Values estimated by a neural network for known or invented materials (not simulated directly)

Crystal  Symmetry  System  Method  Remark  Result
triclinic BaTi13SiNi3O36  P-1  evaluated at temperature T = 300 K  ML-r2SCAN meta-GGA  -  monoisotopic lattice thermal conductivity 4.1 W/m-K
amorphous Co73H20B7 at 1.716 g/cm³  -  -  ML-r2SCAN+rVV10  a learned potential made the glass  Young's modulus of elasticity 130 GPa
trigonal Ti3LiTe6  P-31m  (0001) face  ML-RPBE  -  E_ads(N) from RPBE 1.09 eV
Ti3Al(10-10)/LaB6(111), coincidence cell 2  -  -  ML-r2SCAN+rVV10  this method failed a lab check  interface separation energy 3.15 J m⁻²